Cd0.1875Mg0.8125S/AlAs0.625P0.375 on GaAs(001) was studied in ML-HSE06 with spin–orbit coupling (remark: this method failed a lab check), where its conduction band offset (AlAs0.625P0.375 relative to Cd0.1875Mg0.8125S) equals -0.11 eV.
the InGaAs (In content 56.25%)–SiGe (Ge content 62.5%) heterointerface, coherently strained to (001)-oriented GaAs was studied in ML-HSE06 with spin–orbit coupling (remark: this method failed a lab check), where its conduction band offset (Si0.375Ge0.625 relative to In0.5625Ga0.4375As) equals 0.30 eV.
Within ML-HSE06 with spin–orbit coupling, the CdMgS (Cd content 31.25%)–AlAs heterointerface, coherently strained to (110)-oriented GaAs (remark: this method failed a lab check) is found to have a conduction band offset (AlAs relative to Cd0.3125Mg0.6875S) of 0.23 eV.
Within ML-HSE06 with spin–orbit coupling, the GaAsSb (Sb content 31.25%)–ZnCdSe (Zn content 43.75%) heterointerface, coherently strained to (001)-oriented AlP (remark: this method failed a lab check) is found to have a conduction band offset (Zn0.4375Cd0.5625Se relative to GaAs0.6875Sb0.3125) of -0.45 eV.
Within ML-HSE06 with spin–orbit coupling, the InAlP (In content 87.5%)–GaAsSb (Sb content 68.75%) heterointerface, coherently strained to (001)-oriented InP (remark: this method failed a lab check) is found to have a conduction band offset (GaAs0.3125Sb0.6875 relative to In0.875Al0.125P) of 0.11 eV.
Within ML-HSE06 with spin–orbit coupling, AlAs0.6875Sb0.3125/In0.5Al0.5As on GaAs(001) (remark: this method failed a lab check) is found to have a conduction band offset (In0.5Al0.5As relative to AlAs0.6875Sb0.3125) of 0.04 eV.
Within ML-HSE06 with spin–orbit coupling, Zn0.375Cd0.625S0.6875Te0.3125/InP on CdS0.5625Se0.4375(110) (remark: this method failed a lab check) is found to have a conduction band offset (InP relative to Zn0.375Cd0.625S0.6875Te0.3125) of -0.06 eV.
the ZnCdS (Zn content 87.5%)–MgS heterointerface, coherently strained to (001)-oriented ZnS0.3125Se0.6875 was studied in ML-HSE06 with spin–orbit coupling (remark: this method failed a lab check), where its conduction band offset (MgS relative to Zn0.875Cd0.125S) equals 0.57 eV.
Within ML-HSE06 with spin–orbit coupling, the GaPSb (Sb content 25%)–In0.375Ga0.625As0.625P0.375 heterointerface, coherently strained to (001)-oriented InP (remark: this method failed a lab check) is found to have a conduction band offset (In0.375Ga0.625As0.625P0.375 relative to GaP0.75Sb0.25) of -0.28 eV.
the HgCdS (Hg content 50%)–InAsP (P content 75%) heterointerface, coherently strained to (110)-oriented InP was studied in ML-HSE06 with spin–orbit coupling (remark: this method failed a lab check), where its conduction band offset (InAs0.25P0.75 relative to Hg0.5Cd0.5S) equals 0.57 eV.
Within ML-HSE06 with spin–orbit coupling, the InAlAs (In content 6.25%)–GaAsP (P content 18.75%) heterointerface, coherently strained to (001)-oriented InP (remark: this method failed a lab check) is found to have a conduction band offset (GaAs0.8125P0.1875 relative to In0.0625Al0.9375As) of -0.33 eV.
the AlGaN (Al content 18.75%)–In0.25Al0.3125Ga0.4375N heterointerface, coherently strained to (0001)-oriented AlN was studied in ML-HSE06 with spin–orbit coupling (remark: this method failed a lab check), where its conduction band offset (In0.25Al0.3125Ga0.4375N relative to Al0.1875Ga0.8125N) equals -0.61 eV.
Within ML-HSE06 with spin–orbit coupling, the ZnSe–AlGaN (Al content 6.25%) heterointerface, coherently strained to (0001)-oriented GaN (remark: this method failed a lab check) is found to have a conduction band offset (Al0.0625Ga0.9375N relative to ZnSe) of -0.01 eV.
Within ML-HSE06 with spin–orbit coupling, In0.5Ga0.5As0.9375P0.0625/Cd0.5625Mg0.4375S0.6875Te0.3125 on AlSb(001) (remark: this method failed a lab check) is found to have a conduction band offset (Cd0.5625Mg0.4375S0.6875Te0.3125 relative to In0.5Ga0.5As0.9375P0.0625) of 0.76 eV.
Within ML-HSE06 with spin–orbit coupling, In0.375Ga0.625As/Al0.625Ga0.375As0.8125Sb0.1875 on InP(001) (remark: this method failed a lab check) is found to have a conduction band offset (Al0.625Ga0.375As0.8125Sb0.1875 relative to In0.375Ga0.625As) of 0.80 eV.
Within ML-HSE06 with spin–orbit coupling, the InGaSb (In content 62.5%)–InAlSb (In content 18.75%) heterointerface, coherently strained to (001)-oriented GaSb (remark: this method failed a lab check) is found to have a conduction band offset (In0.1875Al0.8125Sb relative to In0.625Ga0.375Sb) of 0.62 eV.
the In0.25Al0.125Ga0.625As0.8125P0.1875–AlAsP (P content 6.25%) heterointerface, coherently strained to (110)-oriented Al0.25Ga0.75P was studied in ML-HSE06 with spin–orbit coupling (remark: this method failed a lab check), where its conduction band offset (AlAs0.9375P0.0625 relative to In0.25Al0.125Ga0.625As0.8125P0.1875) equals -0.22 eV.
the InGaAs (In content 12.5%)–Al0.6875Ga0.3125As0.9375P0.0625 heterointerface, coherently strained to (001)-oriented AlP was studied in ML-HSE06 with spin–orbit coupling (remark: this method failed a lab check), where its conduction band offset (Al0.6875Ga0.3125As0.9375P0.0625 relative to In0.125Ga0.875As) equals -0.08 eV.
Al0.9375Ga0.0625N/In0.1875Ga0.8125N on GaN(0001) was studied in ML-HSE06 with spin–orbit coupling (remark: this method failed a lab check), where its conduction band offset (In0.1875Ga0.8125N relative to Al0.9375Ga0.0625N) equals -1.58 eV.
Within ML-HSE06 with spin–orbit coupling, the GaSb–Al0.8125Ga0.1875As0.125Sb0.875 heterointerface, coherently strained to (001)-oriented In0.875Al0.125As (remark: this method failed a lab check) is found to have a conduction band offset (Al0.8125Ga0.1875As0.125Sb0.875 relative to GaSb) of 0.27 eV.
Within ML-HSE06 with spin–orbit coupling, the Cd0.6875Mg0.3125S0.4375Se0.5625–InAlP (In content 31.25%) heterointerface, coherently strained to (001)-oriented GaAs (remark: this method failed a lab check) is found to have a conduction band offset (In0.3125Al0.6875P relative to Cd0.6875Mg0.3125S0.4375Se0.5625) of 0.45 eV.
In0.125Ga0.875N/In0.0625Al0.0625Ga0.875N on AlN(0001) was studied in ML-HSE06 with spin–orbit coupling (remark: this method failed a lab check), where its conduction band offset (In0.0625Al0.0625Ga0.875N relative to In0.125Ga0.875N) equals 0.28 eV.
the In0.375Ga0.625As0.125Sb0.875–AlGaSb (Al content 6.25%) heterointerface, coherently strained to (001)-oriented GaSb was studied in ML-HSE06 with spin–orbit coupling (remark: this method failed a lab check), where its conduction band offset (Al0.0625Ga0.9375Sb relative to In0.375Ga0.625As0.125Sb0.875) equals 0.28 eV.
the InAsP (P content 43.75%)–InP heterointerface, coherently strained to (001)-oriented GaP0.4375Sb0.5625 was studied in ML-HSE06 with spin–orbit coupling (remark: this method failed a lab check), where its conduction band offset (InP relative to InAs0.5625P0.4375) equals 0.26 eV.